Estimated by a model fitted to DFT

Compound, Theory, Remark, Work of separation [J/m²]
Pt(001)/C49-structured TiSi₂(111), ML-predicted r2SCAN+rVV10, "this method has passed no lab check, and failed one on pairs that react", 4.6
tetragonal SrHCl(001)/cubic CaTe(100) interface, ML-predicted r2SCAN+rVV10, -, 0.2
cubic CeO₂(111)/cubic Cs₂TeCl₆(111) interface, ML-predicted r2SCAN+rVV10, -, 0.4
Fm-3m Fe3Si(110) on Fm-3m Al(110), ML-predicted r2SCAN+rVV10, -, 3.1
cubic BaMoO₃(111)/bcc Na(110) interface, ML-predicted r2SCAN+rVV10, -, 1
hexagonal Sc₅Ge₃(101̄0)/rhombohedral Ba₂NF(101̄4) interface, ML-predicted r2SCAN+rVV10, this method failed a lab check: work of separation, 1.6
cubic CsPbCl₃(100)/cubic MgS(100) interface, ML-predicted r2SCAN+rVV10, -, 0.4
tetragonal Ta₂Se(001)/cubic PbS(100) interface, ML-predicted r2SCAN+rVV10, this method failed a lab check: work of separation, 0.4
cubic Laves phase YPt₂(110)/rhombohedral NaLuS₂(101̄4) interface, ML-predicted r2SCAN+rVV10, this method failed a lab check: work of separation, 1.6
trigonal Ti₂O(0001)/tetragonal TaP(101) interface, ML-predicted r2SCAN+rVV10, -, 4.6
hexagonal NdGa₂(0001)/cubic BeSe(111)A interface, ML-predicted r2SCAN+rVV10, this method failed a lab check: work of separation, 1.9
AlB2-type YbSi₂(101̄1)/γ-AgI(110) interface, ML-predicted r2SCAN+rVV10, this method failed a lab check: work of separation, 0.7
cubic LaSn₃(100)/cubic Laves phase ScNi₂(110) interface, ML-predicted r2SCAN+rVV10, -, 2.9
Ni(001) on TiAl-ended Ti3AlN(001) (antiperovskite structure), ML-predicted r2SCAN+rVV10, "this method has passed no lab check, and failed one on pairs that react", 4.4
Pnma SrZrO3(010) on P43212 Cu2S(101), ML-predicted r2SCAN+rVV10, -, 0.9
fcc Pb(100)/β′-TaRu(101) interface, ML-predicted r2SCAN+rVV10, -, 2.3
tetragonal Zr₃Te(110)/perovskite PrScO₃(001) interface, ML-predicted r2SCAN+rVV10, this method failed a lab check: work of separation, 2.1
half-Heusler YNiSb(110)/TiO₂(110) (P4₂/mnm) interface, ML-predicted r2SCAN+rVV10, -, 1.6
monoclinic Nb₂Se(001)/rhombohedral Al₄C₃(0001) interface, ML-predicted r2SCAN+rVV10, this method failed a lab check: work of separation, 0.8
Na(110)/rutile-structured GeO₂(101), ML-predicted r2SCAN+rVV10, this method failed a lab check: a work of adhesion's change between two substrates, 2.7
anti-ThCr2Si2-type La₂BiO₂(103)/CsCl-type NdHg(111) interface, ML-predicted r2SCAN+rVV10, -, 1.5
TiAl(101)/SrMoO₃(110), ML-predicted r2SCAN+rVV10, "this method has passed no lab check, and failed one on pairs that react", 2.8
Sc(0001)/ZrO2-terminated BaZrO₃(001), ML-predicted r2SCAN+rVV10, this method failed a lab check: a work of adhesion's change between two substrates, 1.8
orthorhombic Ta₅B₆(010)/hexagonal SrPd₅(101̄0) interface, ML-predicted r2SCAN+rVV10, -, 4.5
rock-salt LiF(100)/orthorhombic Bi₂TeO₅(100) interface, ML-predicted r2SCAN+rVV10, -, 0.4
α-Al(100)/hexagonal NbB₂(101̄1) interface, ML-predicted r2SCAN+rVV10, -, 2.5
P63/mmc Mg(10-11) on Fm-3m TaC(100), ML-predicted r2SCAN+rVV10, -, 1.9
orthorhombic TaNi₃(010)/SiC(100) (F4̄3m) interface, ML-predicted r2SCAN+rVV10, this method failed a lab check: work of separation, 7
cubic ScPt₃(111)/hexagonal MoC(101̄0) interface, ML-predicted r2SCAN+rVV10, -, 4.1
kagome CoSn(101̄0)/orthorhombic Cu₃Sn(021) interface, ML-predicted r2SCAN+rVV10, -, 2.8
cubic KHgF₃(110)/hexagonal BeO(112̄0) interface, ML-predicted r2SCAN+rVV10, -, 1.2
fcc Cu(111)/rutile CoF₂(100) interface, ML-predicted r2SCAN+rVV10, this method failed a lab check: work of separation, 0.7